Estimates from a network trained on simulations for real and hypothetical materials

[ML-r²SCAN with hybrid band edges] amorphous Ti0.6Sr0.4O1.6 on Ge (remark: a learned potential made the glass; this method failed a lab check): electron barrier = 2.07 eV
[ML-RPBE] (150)-oriented BaPdBiSb surface in Cmcm, No. 63: adsorption energy of H by RPBE = 0.24 eV
[ML-r²SCAN+rVV10] a-Sc0.14As0.15Te0.17Se0.54 (remark: a learned potential made the glass): Young's modulus = 21.5 GPa
[ML-r²SCAN] Sr2ScSbO6 in I4/m, neutral O vacancy, O-rich: formation energy = 4.73 eV
[ML-r²SCAN+rVV10 with HSE06 band edges] film of Au(111) (Fm-3m) on BP(110) (F-43m), fit 2 (remark: this method failed a lab check): electron barrier = 1.23 eV
[an ML model of the study of adsorption in HSE06 (starting from r²SCAN's structures)] (010)-oriented Ni2SrSnTe3S surface in Cm, No. 8: adsorption energy of O by HSE06 = 1.10 eV
[an ML model of a dielectric-dependent hybrid + SOC] β-Al1.5In0.25Ga0.25O3/β-Al0.5In0.25Ga1.25O3 on β-Ga2O3(001) (remark: this method failed a lab check): electron barrier from the first layer into the second = -0.67 eV
[ML-r²SCAN+rVV10] K2Rb6BaHBr9 in P-1, No. 2 (remark: without LO-TO splitting): highest zone-center phonon frequency = 392 cm-1
[ML-r²SCAN with HSE06 band edges] NaSrBi in P-62m, Sr vacancy, in the growth that favours it most (remark: further charges may be stable): formation energy with Fermi level in mid gap = 1.24 eV
[ML-r²SCAN with HSE06's shift] a-Zr0.9Ba0.1O1.9 (remark: a learned potential made the glass; this method failed a lab check): predicted Tauc gap = 5.15 eV
[ML-r²SCAN] GaP(110)/PdIn interface: interface energy = 0.93 J/m²
[ML-r²SCAN with HSE06 band edges] LaBiC3O9 in P1, interstitial La, in the growth that favours it most (remark: further charges may be stable): formation energy with Fermi level in mid gap = 4.30 eV
[ML-HSE06] trigonal hafnium molybdate in P-31c, No. 163, substitutional Nb impurity at the Hf site (remark: further charges may be stable): transition level above valence band (+1/0) = 3.60 eV
[ML-r²SCAN] Rb2PbTcO4 in I-4, No. 82: formation energy = -1.54 eV/atom
[ML-r²SCAN+rVV10 with HSE06 band edges] TlAgTe(101) (Pnma)/SnO2(101) (P42/mnm) heterointerface: valence offset (film less substrate) = 2.77 eV
[ML-HSE06] CaSn2O4 in P-6m2, No. 187: predicted band gap = 2.65 eV